Machine-learning estimates, not calculations

ML-estimated r2SCAN+rVV10 predicts that P4/mcc NbTe4(110) on Cmce P(010) (remark: this method failed a lab check: work of separation) has a work of separation W_sep of 0.2 J/m2. ML-estimated r2SCAN+rVV10 predicts that Tl(10-10)/ZrGe(010) has a work of separation W_sep of 1.4 J/m2. ML-estimated r2SCAN+rVV10 gives ScGe2(010)/K2SO4(001) (remark: this method failed a lab check: work of separation) a work of separation W_sep of 0.5 J/m2. ML-estimated r2SCAN+rVV10 predicts that SiO2(110) (I-42d)/HgI2(001) has a work of separation W_sep of 0.7 J/m2.